Estimated by a model fitted to DFT

Formula	Method	Remark	Work of separation W_sep [J m-2]
orthorhombic NdRhO₃(100) covered by hexagonal Ta₄AlC₃(0001)	surrogate r2SCAN+rVV10	this method failed a lab check: work of separation	5.1
P63/mmc Mg(0001) on Pnma YFeO3(110)	surrogate r2SCAN+rVV10	this method failed a lab check: work of separation	1.8
Na(110) on HfO2(111) (baddeleyite structure)	surrogate r2SCAN+rVV10	this method failed a lab check: a work of adhesion's change between two substrates	0.7
hexagonal TaGe₂(0001) covered by tetragonal Ti₃Ge(110)	surrogate r2SCAN+rVV10	-	3.4
Pm-3m BaMoO3(110) on P-3m1 Ti2O(01-11)	surrogate r2SCAN+rVV10	-	2.3
Pm-3m Cu3Au(100) on C2/c Cu6Sn5(001)	surrogate r2SCAN+rVV10	-	2.6
tetragonal InGaP₂(001) [zincblende (100)] covered by cubic SrHg(100)	surrogate r2SCAN+rVV10	this method failed a lab check: work of separation	1.9
cubic AgSbF₆(100) covered by cubic HfN(100)	surrogate r2SCAN+rVV10	this method failed a lab check: work of separation	4.4
orthorhombic Al₂TiO₅(011) covered by cubic K(111)	surrogate r2SCAN+rVV10	this method failed a lab check: work of separation	0.8
hexagonal LaSeF(0001) covered by hexagonal CuI(101̄0)	surrogate r2SCAN+rVV10	-	0.5
RuAl(110) on Si2N2O(110) (sinoite structure)	surrogate r2SCAN+rVV10	this method failed its lab check	2.1
tetragonal BaSe₃(100) covered by monoclinic Zn₂V₂O₇(110)	surrogate r2SCAN+rVV10	-	0.6
tetragonal Ta₂Se(001) covered by cubic HoAs(100)	surrogate r2SCAN+rVV10	-	0.6
hexagonal TaB₂(101̄2) covered by cubic Cu₃Au(110)	surrogate r2SCAN+rVV10	-	3.7
cubic MgAu(100) covered by tetragonal Ta₅Si₃(110)	surrogate r2SCAN+rVV10	-	3.1
Pnma LaGaO3(100) on P21/c SrNb2O6(010)	surrogate r2SCAN+rVV10	-	2.1
tetragonal Ba₂ZrO₄(001) covered by tetragonal SnF₄(001)	surrogate r2SCAN+rVV10	-	0.4
tetragonal Gd₂BiO₂(001) covered by cubic NbN(100)	surrogate r2SCAN+rVV10	-	2
Immm CsO(010) on I4/mcm KInTe2(100)	surrogate r2SCAN+rVV10	-	0.3
Li(110) on TaB(101) (CrB structure)	surrogate r2SCAN+rVV10	this method has passed no lab check, and failed one on pairs that react	2.3
monoclinic Gd₃BiO₃(100) covered by cubic CsF(100)	surrogate r2SCAN+rVV10	-	0.8
rhombohedral TeO₃(0001) covered by hexagonal Cr₂AlC(0001)	surrogate r2SCAN+rVV10	this method failed a lab check: work of separation	6.6
interface between CuPd(110) and NbO(110) (niobium monoxide structure)	surrogate r2SCAN+rVV10	this method has passed no lab check, and failed one on pairs that react	3.1
hexagonal YGa₂(0001) covered by tetragonal W₂B(101)	surrogate r2SCAN+rVV10	-	3.4
tetragonal MnO₂(110) covered by cubic TiN(100)	surrogate r2SCAN+rVV10	this method failed a lab check: work of separation	2.6
rhombohedral RbTmO₂(0001) covered by TiO₂(100) [P4₂/mnm]	surrogate r2SCAN+rVV10	-	0.4
cubic CsF(100) covered by hexagonal SrCuAs(0001)	surrogate r2SCAN+rVV10	-	0.7
trigonal Zr₅Te₆(101̄0) covered by cubic LaPb₃(111)	surrogate r2SCAN+rVV10	-	1
tetragonal CoPt(100) covered by cubic Co₂FeAl(111)	surrogate r2SCAN+rVV10	-	4
cubic ZrN(100) covered by orthorhombic Ga(001)	surrogate r2SCAN+rVV10	-	1.6
cubic SrSe(100) covered by tetragonal Zr₂Si(101)	surrogate r2SCAN+rVV10	this method failed a lab check: work of separation	1.2
Pnnm CuSe2(101) on Fm-3m Au(100)	surrogate r2SCAN+rVV10	-	1.2